* amorphous Si91Ti6Al3 oxynitride with 12% N: ML-r²SCAN (remark: a learned potential made the glass) formation energy per atom (ΔE_f) -2.66 eV per atom
* amorphous Ga0.09As0.06Te0.77Se0.08: ML-r2SCAN+D3 (remark: a learned potential made the glass) formation energy per atom (ΔE_f) 0.01 eV per atom
* amorphous Si64Al24Ti12 oxide: ML-r²SCAN (remark: a learned potential made the glass) formation energy per atom (ΔE_f) -2.97 eV per atom
* amorphous Ga0.81Sr0.15Mg0.04O1.41: ML-r²SCAN (remark: a learned potential made the glass) formation energy per atom (ΔE_f) -2.39 eV per atom
* amorphous Si37As63: ML-r2SCAN+D3 (remark: a learned potential made the glass) formation energy per atom (ΔE_f) -0.21 eV per atom
* amorphous Si50Sr44La6 oxide: ML-r²SCAN (remark: a learned potential made the glass) formation energy per atom (ΔE_f) -3.19 eV per atom
* amorphous Si50Mg50 oxynitride with 26% N: ML-r²SCAN (remark: a learned potential made the glass) formation energy per atom (ΔE_f) -2.40 eV per atom
* amorphous Ge0.36Si0.17Sb0.07Te0.17S0.23: ML-r2SCAN+D3 (remark: a learned potential made the glass) formation energy per atom (ΔE_f) -0.06 eV per atom
* amorphous aluminum yttrium oxynitride (Y/(Al+Y) = 0.19, N/(N+O) = 0.37): ML-r²SCAN (remark: a learned potential made the glass) formation energy per atom (ΔE_f) -2.48 eV per atom
* amorphous silicon yttrium tantalum oxynitride (Y/(Si+Y+Ta) = 0.25, Ta/(Si+Y+Ta) = 0.14, N/(N+O) = 0.1): ML-r²SCAN (remark: a learned potential made the glass) formation energy per atom (ΔE_f) -2.92 eV per atom
* amorphous Ga68Al32 oxynitride with 33% N: ML-r²SCAN (remark: a learned potential made the glass) formation energy per atom (ΔE_f) -1.94 eV per atom
* amorphous Si0.44Ta0.31Ti0.25O2.16: ML-r²SCAN (remark: a learned potential made the glass) formation energy per atom (ΔE_f) -2.92 eV per atom